Estimated by a model fitted to DFT

Cmcm CaAg(001) on Pm-3m LuPd(110) / ML-estimated r2SCAN+rVV10 / interfacial work of separation: 1.77 J/m²
Nb3Te(110) [Pm-3n] covered by Al(111) [Fm-3m] / ML-estimated r2SCAN+rVV10 / interfacial work of separation: 4.47 J/m²
TaIr3(100) [Pm-3m] covered by Ru(0001) [P6_3/mmc] / ML-estimated r2SCAN+rVV10 / interfacial work of separation: 5.89 J/m²
Fd-3m HfW2(110) on Fd-3m Gd2Sn2O7(110) / ML-estimated r2SCAN+rVV10 (remark: this method failed a lab check: work of separation) / interfacial work of separation: 2.7 J/m²
WS2(0001) [P6_3/mmc] covered by YbIn(100) [Pm-3m] / ML-estimated r2SCAN+rVV10 (remark: this method failed a lab check: work of separation) / interfacial work of separation: 1.35 J/m²
ScNiSb(110) [F-43m] covered by FeAs2(001) [Pnnm] / ML-estimated r2SCAN+rVV10 / interfacial work of separation: 2.17 J/m²
CaCd2Sb2(0001) [P-3m1] covered by Nb(110) [Im-3m] / ML-estimated r2SCAN+rVV10 (remark: this method failed a lab check: work of separation) / interfacial work of separation: 1.94 J/m²
NbB2(10-11) [P6/mmm] covered by RuB2(001) [Pmmn] / ML-estimated r2SCAN+rVV10 / interfacial work of separation: 3.2 J/m²
FeSn(10-10) [P6/mmm] covered by Nb(111) [Im-3m] / ML-estimated r2SCAN+rVV10 / interfacial work of separation: 3.18 J/m²
YP(100) [Fm-3m] covered by Cr2AlC(0001) [P6_3/mmc] / ML-estimated r2SCAN+rVV10 / interfacial work of separation: 2.83 J/m²
Pd2B(101) [Pnnm] covered by Sc5Si3(10-10) [P6_3/mcm] / ML-estimated r2SCAN+rVV10 / interfacial work of separation: 3.6 J/m²
P4/mbm Hf3Ge2(110) on I4/mcm Mo5Si3(100) / ML-estimated r2SCAN+rVV10 / interfacial work of separation: 4.25 J/m²
Au(111) [Fm-3m] covered by TiGa3(101) [I4/mmm] / ML-estimated r2SCAN+rVV10 / interfacial work of separation: 2.69 J/m²
WC(10-11) [P-6m2] covered by MnIr(112) [P4/mmm] / ML-estimated r2SCAN+rVV10 / interfacial work of separation: 4.64 J/m²
P-3m1 Pr2O2S(01-11) on Pmc21 AlGaN2(010) [wurtzite (10-10)] / ML-estimated r2SCAN+rVV10 / interfacial work of separation: 1.26 J/m²
NdAlO3(10-11) [R-3c] covered by ThN(111) [Fm-3m] / ML-estimated r2SCAN+rVV10 (remark: this method failed a lab check: work of separation) / interfacial work of separation: 1.82 J/m²
Y(0001) on top of Ga2O3(100) (β-gallia structure) / ML-estimated r2SCAN+rVV10 (remark: this method failed a lab check: a work of adhesion's change between two substrates) / interfacial work of separation: 2.12 J/m²
NiSb(10-10) [P6_3/mmc] covered by W(111) [Im-3m] / ML-estimated r2SCAN+rVV10 / interfacial work of separation: 3.12 J/m²
Ta5Si3(110) [I4/mcm] covered by Pt3Ge2(100) [Pnma] / ML-estimated r2SCAN+rVV10 / interfacial work of separation: 4.42 J/m²
Ir2P(110) [Fm-3m] covered by TbZn(100) [Pm-3m] / ML-estimated r2SCAN+rVV10 / interfacial work of separation: 4.19 J/m²
NbC(100) [Fm-3m] covered by La2BiO2(103) [I4/mmm] / ML-estimated r2SCAN+rVV10 / interfacial work of separation: 1.21 J/m²
ZrNi3(10-10) [P6_3/mmc] covered by ScRh3(100) [Pm-3m] / ML-estimated r2SCAN+rVV10 / interfacial work of separation: 4.67 J/m²
Pd7Se2(001) [P2_1/c] covered by PtSn2(110) [Fm-3m] / ML-estimated r2SCAN+rVV10 / interfacial work of separation: 2.07 J/m²
LaPt2(110) [Fd-3m] covered by TiTc(100) [Pm-3m] / ML-estimated r2SCAN+rVV10 / interfacial work of separation: 3.65 J/m²
MgMoN2(0001) [P6_3/mmc] covered by LiTl(110) [Pm-3m] / ML-estimated r2SCAN+rVV10 (remark: this method failed a lab check: work of separation) / interfacial work of separation: 1.69 J/m²
RbAgO(110) [I4/mmm] covered by Ti5Te4(110) [I4/m] / ML-estimated r2SCAN+rVV10 (remark: this method failed a lab check: work of separation) / interfacial work of separation: 0.32 J/m²
GeSb2Te4(0001) [R-3m] covered by DyH2(111) [Fm-3m] / ML-estimated r2SCAN+rVV10 (remark: this method failed a lab check: work of separation) / interfacial work of separation: 0.99 J/m²
I41/amd ZrSiO4(110) on P42/mnm MgH2(100) / ML-estimated r2SCAN+rVV10 / interfacial work of separation: 2.1 J/m²
Pnnm FeP2(010) on Cmc21 Zn2PN3(100) / ML-estimated r2SCAN+rVV10 / interfacial work of separation: 1.3 J/m²
ZrPtGe(100) [Pnma] covered by Ti5Te4(110) [I4/m] / ML-estimated r2SCAN+rVV10 / interfacial work of separation: 2.02 J/m²
Ni(111) on LiF(110) (rock salt structure) / ML-estimated r2SCAN+rVV10 (remark: this method failed a lab check: a work of adhesion's change between two substrates) / interfacial work of separation: 0.65 J/m²
HfO2(001) [P4_2/nmc] covered by NaAlF4(010) [Cmcm] / ML-estimated r2SCAN+rVV10 / interfacial work of separation: 0.71 J/m²